Learned estimates of DFT results

According to an ML model of a dielectric-dependent hybrid+SOC, the BaTiₓGe₁₋ₓO₃ (x = 0.75)/CaSnO₃ interface grown on LaSc₀.₂₅In₀.₇₅O₃(001) (remark: this method failed a lab check) has a hole barrier from the first layer into the second of 0.9 eV. According to an ML model of a dielectric-dependent hybrid+SOC, the KTaO₃/LaScO₃ interface grown on SrTiO₃(001) (remark: this method failed a lab check) has a hole barrier from the first layer into the second of -0.3 eV. According to an ML model of a dielectric-dependent hybrid+SOC, the Ba₀.₅Sr₀.₅Zr₀.₂₅Hf₀.₇₅O₃/LaScₓIn₁₋ₓO₃ (x = 0.25) interface grown on La₀.₅Bi₀.₅InO₃(001) (remark: this method failed a lab check) has a hole barrier from the first layer into the second of -0.5 eV. According to an ML model of a dielectric-dependent hybrid+SOC, the KTaₓNb₁₋ₓO₃ (x = 0.5)/SrSnO₃ interface grown on NdGaO₃(001) (remark: this method failed a lab check) has a hole barrier from the first layer into the second of 0.5 eV. At the ML model of a dielectric-dependent hybrid+SOC level, the NaTaO₃/KTaₓSb₁₋ₓO₃ (x = 0.5) interface grown on Ba₀.₅Sr₀.₅HfO₃(001) (remark: this method failed a lab check) shows a hole barrier from the first layer into the second of 0.3 eV. At the ML model of a dielectric-dependent hybrid+SOC level, the β-Ga₂O₃/β-Al₀.₂₅In₀.₅Ga₁.₂₅O₃ interface grown on β-Al₁.₂₅In₀.₂₅Ga₀.₅O₃(001) (remark: this method failed a lab check) shows a hole barrier from the first layer into the second of -0.3 eV. At the ML model of a dielectric-dependent hybrid+SOC level, the Ba₀.₅Pb₀.₅Hf₀.₂₅Sn₀.₇₅O₃/BiInO₃ interface grown on Ba₀.₅Sr₀.₅TiO₃(001) (remark: this method failed a lab check) shows a hole barrier from the first layer into the second of -0.7 eV. According to an ML model of a dielectric-dependent hybrid+SOC, the SrₓCa₁₋ₓZrO₃ (x = 0.5)/Ca₀.₅Pb₀.₅Sn₀.₂₅Ti₀.₇₅O₃ interface grown on BiScO₃(001) (remark: this method failed a lab check) has a hole barrier from the first layer into the second of -1.6 eV.